Sr(111)/fluorite-type SrF2(111) interface
functional: ML-r2SCAN+rVV10 with HSE06 band edges
electron barrier: 1.3 eV

orthorhombic Ca2Ga6GeTe7 in P212121
functional: ML-r2SCAN+rVV10
remark: without LO-TO splitting
highest zone-center phonon frequency: 258 cm⁻¹

tetragonal BaTiN2 in I-42d, Ti_i
functional: ML-HSE06
remark: further charges may be stable
transition level above valence band (+1/0): 2.6 eV

cubic Hg3CdS4(111) slab in P-43m
functional: an ML model of the study of adsorption in HSE06+D4 (starting from r2SCAN+rVV10's structures)
adsorption energy of O by HSE06+D4: 2.4 eV

hexagonal ZrAl12(0001) slab in P63/m
functional: an ML model of the study of adsorption in HSE06+D4 (starting from r2SCAN's structures)
adsorption energy of OH by HSE06+D4: -1.1 eV

H-terminated diamond(001) contacted by Ti2Ga3
functional: ML-r2SCAN
interface energy: 1.7 J/m²

Nb3Lu/amorphous HfO2, with 2 interfacial O atoms per nm²
functional: ML-r2SCAN
remark: a learned potential made the glass; this method failed a lab check
effective work function: 3.5 eV

NiFe2O4 in P4122, (110) surface
functional: ML-r2SCAN+U+rVV10
ionization potential: 5.5 eV

triclinic Sc3InGa4Si4O20 in P-1
functional: ML-r2SCAN
mean electron effective mass: 0.6 electron masses

monoclinic Ba4Na9Yb2S3F18 in Pm
functional: ML-r2SCAN
resistivity at 300 K: 94 μΩ cm

triclinic PrAg(SeO4)2(010) slab in P-1, from the bulk band edges
functional: ML-r2SCAN
remark: 4f levels left out
ionization potential: 7.1 eV

monolayer α-In2Se3 (tetrahedral In down) supported on Ag(111)
functional: ML-r2SCAN+rVV10 with HSE06 band edges
remark: this method failed a lab check
electron barrier: 0.2 eV

tetragonal RaSr3Ti4O12(100) slab in I4mm, from the bulk band edges
functional: ML-r2SCAN
ionization potential: 5.5 eV

In0.75Ga0.25As0.5625P0.4375/In0.0625Al0.9375As0.4375Sb0.5625 heterojunction, strained to InP (001)
functional: ML-HSE06 + SOC
remark: this method failed a lab check
hole barrier from the first layer into the second: -0.3 eV

monolayer GaTe on Re(10-10)
functional: ML-r2SCAN+rVV10
unrelaxed work of separation: 2.0 J/m²

Be3Sc/amorphous ZrO2
functional: ML-r2SCAN
remark: a learned potential made the glass; this method failed a lab check
effective work function: 3.6 eV

hexagonal Ti in P63/mmc, dilute-limit Pt incorporation
functional: ML-r2SCAN
heat of solution from its element: -1.8 eV

ZnAlAsO5 in Cc
functional: ML-r2SCAN
predicted band gap: 3.0 eV

amorphous Al0.5Sr0.5O0.76N0.33/monolayer MoS2 gate stack
functional: ML-r2SCAN with hybrid band edges
remark: a learned potential made the glass; this method failed a lab check
electron barrier: 2.4 eV

orthorhombic Ti2AuIn in Pmmn
functional: ML-r2SCAN
plasma frequency: 2.7 eV

amorphous Y0.9Al0.1O1.5/SiGe gate stack
functional: ML-r2SCAN with hybrid band edges
remark: a learned potential made the glass; this method failed a lab check
electron barrier: 2.1 eV

hexagonal Ca3NiCu5 in P-6m2, neutral V_Ca, calcium-rich environment
functional: ML-r2SCAN
formation energy: 2.0 eV

amorphous La0.7Al0.3O1.5/AlGaAs2 gate stack
functional: ML-r2SCAN with hybrid band edges
remark: a learned potential made the glass; this method failed a lab check
electron barrier: 1.5 eV

Hg0.0625Zn0.9375S0.5Te0.5/In0.5625Ga0.4375P on GaAs(001)
functional: ML-HSE06 + SOC
remark: this method failed a lab check
hole barrier from the first layer into the second: 0.2 eV

trigonal GeO2 in P3121, Rh_O, growth conditions giving the lowest defect formation energy
functional: ML-r2SCAN with HSE06 band edges
remark: further charges may be stable
formation energy with Fermi level in mid gap: 2.7 eV

trigonal Mg3As2 in P-3m1, Te_As, growth conditions giving the lowest defect formation energy
functional: ML-r2SCAN+rVV10 with HSE06 band edges
remark: further charges may be stable
formation energy with Fermi level in mid gap: 0.3 eV

orthorhombic C9H14AgN3O5 in Ama2
functional: ML-r2SCAN+rVV10
shear modulus: 7 GPa

cubic Mo3Rh in Pm-3n
functional: ML-r2SCAN
resistivity at 300 K: 68 μΩ cm

Fe57Co19Hf14B10 glass (at.%)
functional: ML-r2SCAN
remark: a learned potential made the glass
formation energy: 0.0 eV/atom

amorphous Nb2O5–Al2O3–In2O3 (47 mol% Nb2O5, 27 mol% Al2O3, 26 mol% In2O3)
functional: ML-r2SCAN+rVV10
remark: a learned potential made the glass
density: 4.9 g/cm³

BiAlO3/Ba0.5Sr0.5Zr0.75Sn0.25O3 heterojunction, strained to KTaO3 (001)
functional: an ML model of a dielectric-dependent hybrid + SOC
remark: this method failed a lab check
electron barrier from the first layer into the second: 2.4 eV

Na2Te2O5 in C2/c
functional: ML-r2SCAN
shear modulus: 20 GPa